Machine-learning estimates, not calculations

formula	functional	W_sep [J m-2]
cubic Nb(100) covered by cubic Ba3SnO(110)	surrogate r²SCAN+rVV10	1.32
cubic CoSi(100) covered by rhombohedral Sb(0001)	surrogate r²SCAN+rVV10	1.19